Zn8Ti7SiN16 (P1) / ML-DFT-r2SCAN / r2SCAN-BTE orientationally averaged lattice thermal conductivity at 300 K in the isotopically pure limit 19 W/(m·K)
Ca3SeS2 (I41/acd) / ML-r2SCAN+rVV10 / r2SCAN-BTE orientationally averaged lattice thermal conductivity at 300 K in the isotopically pure limit 10 W/(m·K)
HgAs2 (P41212), at 300 K / ML-DFT-r2SCAN / lattice thermal conductivity κ_pure of isotopically pure material 0.8 W/(m·K)
SnTi3O8 (Immm), T/K = 300 / ML-DFT-r2SCAN / lattice thermal conductivity κ_pure of isotopically pure material 7 W/(m·K)
Cs5SiBiP2 (Pnma) / ML-DFT-r2SCAN / r2SCAN-BTE orientationally averaged lattice thermal conductivity at 300 K in the isotopically pure limit 0.27 W/(m·K)
CaBr2·4H2O (P-1) / ML-DFT-r2SCAN / r2SCAN-BTE orientationally averaged lattice thermal conductivity at 300 K in the isotopically pure limit 1.2 W/(m·K)
Si3GeP8 (Pnma), at 300 K / ML-r2SCAN+rVV10 / lattice thermal conductivity κ_pure of isotopically pure material 21 W/(m·K)
Ni4Ge8Te2Se6S3O (P-1), at 300 K / ML-r2SCAN+rVV10 / lattice thermal conductivity κ_pure of isotopically pure material 3.1 W/(m·K)